Surrogate-model predictions

[ML-HSE06] monoclinic HfO2, Ag_Hf-Sn_Hf pair (remark: shallow levels aren't counted): energy of the -2/-3 transition above the valence band top = 2.05 eV
[surrogate HSE06] monoclinic ZrO2, complex of P substituting for Zr and a single Ga atom replacing Zr at nearest-neighbour separation (remark: shallow levels aren't counted): location of ε(+2/+1) above the valence band edge = 0.53 eV
[ML-predicted HSE06] rhombohedral LaAlO3 (R-3c), nearest-neighbour configuration of N on the O sublattice and a single C interstitial (remark: shallow levels aren't counted): +1/0 level relative to the VBM = 3 eV
[estimated HSE06] rutile SnO2 (P42/mnm), Al occupying one Sn site directly beside the Mn_i defect (remark: shallow levels aren't counted): ε(+1/0) − E_V = 2.68 eV
[surrogate HSE06] wurtzite BeO, W on the Be site beside substitutional Ba on the Be sublattice (remark: shallow levels aren't counted): location of ε(+2/+1) above the valence band edge = 4.75 eV
[ML-predicted HSE06] β-Ga2O3, one Sc atom in place of a host Ga atom and La occupying one Ga site side by side (remark: shallow levels aren't counted): +1/0 level, VBM-referenced = 0.58 eV
[ML-predicted HSE06] diamond, Ru-on-C substitution paired with the N-on-C substitution at nearest-neighbour distance (remark: shallow levels aren't counted): (+2/+1) level measured from the valence band maximum = 1.46 eV
[ML-HSE06] 4H-SiC, Cr in place of one Si atom next to Si substituting for C (remark: shallow levels aren't counted): transition level for +1/0 relative to the VBM = 0.98 eV
[ML-HSE06] wurtzite ZnO (P63mc), C_O-Be_i complex (remark: shallow levels aren't counted): transition level above valence band (+1/0) = 2.4 eV
[ML-estimated HSE06] diamond cubic Si, Fe_i defect adjacent to one Cr atom in an interstitial position (remark: shallow levels aren't counted): E(+1/0) − E_VBM = 1.03 eV
[surrogate HSE06] Cu2O (Pn-3m), 1NN complex of a vacancy left by a missing O atom with As occupying one O site (remark: shallow levels aren't counted): thermodynamic 0/-1 level above the valence band = 0.85 eV
[ML-predicted HSE06] cubic Sc2O3, Sn on Sc's site next to W on Sc's site (remark: shallow levels aren't counted): transition level above valence band (-1/-2) = 5.3 eV
[surrogate HSE06] β-Si3N4, Sn substituting for Si beside substitutional C on the N sublattice (remark: shallow levels aren't counted): location of ε(0/-1) above the valence band edge = 2.06 eV
[estimated HSE06] alpha-Al2O3, hafnium at an aluminum site next to an extra, interstitial potassium atom (remark: shallow levels aren't counted): 0/-1 ionization level above the VBM = 7.59 eV
[ML-estimated HSE06] zinc-blende BN, one Mg atom in place of a host B atom immediately neighbouring the Cr interstitial (remark: shallow levels aren't counted): energy of the 0/-1 transition above the valence band top = 5.06 eV
[ML-predicted HSE06] HfZrO4 (Pc), extra O atom between lattice sites with Si substituting for Hf as its nearest neighbour, an ordered alloy (remark: shallow levels aren't counted): 0/-2 thermodynamic level (from VBM) = 2.32 eV
[ML-HSE06] crystalline InGaZnO4, with Ga and Zn ordered in rows, nearest-neighbor pair of a Sn_Zn substitution and Re replacing an In atom (remark: shallow levels aren't counted): position of the +4/+3 level above the VBM = 1.65 eV
[ML-predicted HSE06] zinc-blende GaAs (F-43m), Ba_Ga-Cu_Ga pair (remark: shallow levels aren't counted): transition level above valence band (-2/-3) = 1.01 eV
[estimated HSE06] 2H-MoS2, vacant Mo site in the first coordination shell of interstitial Ni (remark: shallow levels aren't counted): location of ε(-1/-2) above the valence band edge = 0.79 eV
[ML-predicted HSE06] In0.5Ga0.5As, with In and Ga in alternate (001) planes (the real alloy is mostly random), F_As-S_As complex (remark: shallow levels aren't counted): transition level above valence band (+3/+1) = 0.13 eV
[ML-predicted HSE06] hexagonal GeO2, F_O-Se_O pair (remark: shallow levels aren't counted): thermodynamic charge transition level (+1/-1) from the valence band = 4.06 eV
[ML-estimated HSE06] bulk 2H-WS2, Al on W's site next to interstitial N (remark: shallow levels aren't counted): transition level for 0/-2 relative to the VBM = 0.47 eV
[ML-predicted HSE06] MgO (Fm-3m), Be_Mg-H_i pair (remark: shallow levels aren't counted): +1/-1 thermodynamic level (from VBM) = 4.65 eV
[ML-predicted HSE06] wurtzite AlN, As on N's site next to Ca on Al's site (remark: shallow levels aren't counted): energy of the +1/0 transition above the valence band top = 1.6 eV
[estimated HSE06] zinc-blende ZnS, complex of substitutional Hf on the Zn sublattice and the Zn vacancy (remark: shallow levels aren't counted): thermodynamic charge transition level (0/-1) from the valence band = 3.26 eV
[ML-estimated HSE06] orthorhombic Si2N2O, complex of an Al atom occupying a Si site and Li in place of one Si atom (remark: shallow levels aren't counted): transition level above valence band (+1/0) = 0.53 eV
[surrogate HSE06] wurtzite GaN, N atom at an interstitial site beside a F interstitial (remark: shallow levels aren't counted): transition level above valence band (+2/+1) = 0.94 eV
[ML-HSE06] zinc-blende InP, Re_In-Si_In pair (remark: shallow levels aren't counted): energy of the +3/+2 transition above the valence band top = 0.34 eV
[estimated HSE06] fluorite CaF2, Zn occupying one Ca site paired with one O atom in place of a host F atom at nearest-neighbour distance (remark: shallow levels aren't counted): location of ε(+1/0) above the valence band edge = 2.3 eV
[ML-HSE06] alpha-SnO (P4/nmm), single Ga atom replacing Sn adjacent to the Zr-on-Sn substitution (remark: shallow levels aren't counted): transition level above valence band (0/-1) = 0.23 eV